ML-r2SCAN gives Lu3Cu on amorphous HfSiO4 with 2 O/nm² between them (remark: a learned potential made the glass; this method failed a lab check) an effective workfunction Φ_eff of 3.72 eV.
ML-r2SCAN gives Gd2Zn2O5 (C2/m, no. 12) a ΔHf of -2.69 eV atom⁻¹.
ML-r2SCAN gives BaZr2O5 (C2/m, no. 12) (remark: without LO-TO splitting) a highest phonon wavenumber at q = 0 (without LO–TO splitting) of 797 cm^-1.
ML-r2SCAN+rVV10 gives a TlCl(110) [Pm-3m]/MoS2(0001) [P6_3/mmc] stack (remark: this method failed a lab check) a work of separation (WoS) of 0.29 J m⁻².
ML-r2SCAN predicts that Sr5LaIn6 (Cmmm, no. 65) has a ΔHf of -0.54 eV atom⁻¹.
ML-r2SCAN with HSE06 band edges predicts that a substitutional zirconium impurity at the niobium site in LiNbS3 (Pnma, no. 62) (under the most favorable growth conditions for the defect) (remark: further charges may be stable) has a defect formation energy with EF halfway between the VBM and CBM of 0.60 eV.
ML-r2SCAN predicts that SrCu2SnPd2Se6 (P42_12, no. 90) has a bulk modulus of 65 GPa.
ML-r2SCAN+rVV10 predicts that bilayer MoCdTeO6 (remark: this method failed a lab check) has a reversible work of separation per unit interface area of 0.552 J m⁻².